A fitted model's guesses for materials that may not exist (not first-principles results):

[ML-r2SCAN] Nb3Sn/AlGaAs2(001) interface: interface energy = 0.62 J/m²
[ML-r²SCAN+rVV10] stack of two CrOI monolayers (remark: this method failed a lab check): work of separation = 0.265 J/m²
[an ML model of a dielectric-dependent hybrid with spin–orbit coupling] PbSnO3/KTaO3 on NdScO3(001) (remark: this method failed a lab check): hole barrier from the first layer into the second = 0.56 eV
[ML-r2SCAN] Ca2Ag3 (space group Cmce), (010) surface: surface energy = 0.73 J/m2
[ML-HSE06] La2CoF8 (space group C2/m), (111) surface, from the bulk band edges: ionization energy = 7.00 eV
[ML-r2SCAN] Sr5Nb4O15 (space group No. 164): mean linear thermal expansion at 300 K = 13.2 ppm/K
[an ML model of a learned potential] a-AsSe (atomic ratio As:Se = 17:83): density = 4.15 g/cm³
[ML-r²SCAN+rVV10] P-3m1 SrZn2As2(0001) on Pm-3m BaSnO3(110) (remark: this method failed a lab check): work of separation = 0.95 J/m²
[ML-HSE06] Ti7AlInNi7Pd8O48 (space group No. 111): estimated band gap = 0.18 eV
[ML-r²SCAN+rVV10] a-Zr25.6Sr6.8Hf3.2O64.4 (remark: a learned potential made the glass): Young's modulus = 116 GPa
[ML-r²SCAN+rVV10] Bi4As3Pd8Rh2 (space group No. 71): bulk modulus = 126 GPa
[ML-HSE06] CsNaHfS3 (space group No. 63): estimated band gap = 2.93 eV
[ML-HSE06] amorphous Sb94Ta6 oxynitride with 36% N (remark: a learned potential made the glass): estimated gap with tail states = 2.55 eV
[ML-r2SCAN] Ni6Rh9In (space group No. 123): estimated band gap = 0.00 eV
[ML-HSE06] TaSb3Mo8O34 (space group No. 2): estimated band gap = 3.28 eV
[ML-r2SCAN] Co3Ba gate on a-SiO2 (remark: a learned potential made the glass; this method failed a lab check): effective work function = 2.89 eV
[ML-r²SCAN+rVV10] Pt3Ge2(001) covered by Sn(110) (remark: this method failed a lab check): work of separation = 1.83 J/m²
[ML-r²SCAN+rVV10] Mg3CrN4 (space group P-43m), (111) surface, from the bulk band edges: ionization energy = 4.38 eV
[ML-r²SCAN+rVV10] I41/amd Mg2NF(001) on Pmmn Cu3Al(100), fit 4 (remark: this method failed a lab check): work of separation = 1.38 J/m²
[ML-RPBE] Sn6In (space group C2/m), (31-1) surface: adsorption energy of H by RPBE = 0.29 eV
[ML-r2SCAN] LaCa2TaN4 (space group Pmn21) (remark: without LO-TO splitting): highest zone-center phonon frequency = 795 cm-1
[ML-HSE06 on a learned potential's paths] CaNp2O6 (space group No. 162), migration of the Ca vacancy, ion charge: 2, path: the easiest: migration barrier = 1.98 eV
[ML-r²SCAN+rVV10] Cu(111) covered by Na2Te(111), fit 2 (remark: this method failed a lab check): work of separation = 0.88 J/m²
[ML-r²SCAN+rVV10] Cs2NaGaI4Br2 (space group P2/c): mean electron effective mass = 0.60 m_e
[ML-r2SCAN] SrCu9Si2 (space group I41/amd): shear modulus = 48.0 GPa
[ML-r²SCAN+rVV10 with HSE06 band edges] Fd-3m C(100) on R-3m Ba3As2O8(0001): valence offset (film less substrate) = -0.36 eV
[ML-r²SCAN+rVV10] Li4SrSe3 (space group No. 166), (10-14) face: ionization energy = 4.74 eV
[ML-r²SCANh] Zn2TeI6Br (space group No. 14): electronic permittivity = 5.16
[ML-r²SCAN+rVV10 with HSE06 band edges] Sr3BiN(110) grown on cubic CdS(110): valence offset (film less substrate) = 2.19 eV
[ML-r²SCAN+rVV10] KI4 (space group P21/c): hole mass = 2.56 m_e
[ML-r2SCAN] Ca3Sc4O8 (space group No. 63), neutral O monovacancy, μ_O at the O-rich limit: formation energy = 6.75 eV
[ML-rev-vdW-DF2] Rb2TlNpF8 (space group I-4m2): estimated band gap = 0.50 eV